Values estimated by a neural network for materials that may not exist (not first-principles results).

We ran ML-r2SCAN on the (100) surface of PaSb2Bi3O12 (C2/m) and found that its ionization potential is 5.74 eV.

We ran ML-r2SCAN on a Zn<sub>5</sub>Re<sub>2</sub>N<sub>8</sub>(100) slab (P-42m, tetragonal) and found that its ionization potential is 5.40 eV.

We ran ML-r2SCAN+rVV10 on a CuInTeS(010) slab (I2<sub>1</sub>2<sub>1</sub>2<sub>1</sub>, orthorhombic) and found that its ionization potential is 5.01 eV.

We ran ML-r2SCAN+U on a Be<sub>4</sub>CrO<sub>5</sub>(11-20) slab (P3m1, trigonal) and found that its ionization potential is 3.82 eV.

We ran ML-r2SCAN+rVV10 on a Cd<sub>2</sub>SrIn<sub>2</sub>Se<sub>6</sub>(201) slab (C2/m, monoclinic) and found that its ionization potential is 5.74 eV.

We ran ML-r2SCAN on a LiPb<sub>3</sub>SnSe<sub>4</sub>Br<sub>3</sub>(10-10) slab (P6<sub>3</sub>, hexagonal) and found that its ionization potential is 5.94 eV.

When a RbNaNiAs<sub>2</sub>(130) slab (Cmcm, orthorhombic) is calculated with ML-r2SCAN, the ionization potential is 2.62 eV.

When the (102) surface of MgCu2BeO4 (I-42m) is calculated with ML-r2SCAN, the ionization potential is 5.14 eV.

When an In<sub>3</sub>AsSe<sub>3</sub>(110) slab (Pm, monoclinic) is calculated with ML-r2SCAN, the ionization potential is 5.76 eV.

We ran ML-r2SCAN+D4 on a Sc<sub>2</sub>CBr<sub>2</sub>(01-11) slab (P-3m1, trigonal) and found that its ionization potential is 5.08 eV.

When an AgCuGaBS<sub>4</sub>(011) slab (P222<sub>1</sub>, orthorhombic) is calculated with ML-r2SCAN, the ionization potential is 5.46 eV.

When a FeYO<sub>4</sub>(11-1) slab (P2<sub>1</sub>/c, monoclinic) is calculated with ML-r2SCAN, the ionization potential is 6.42 eV.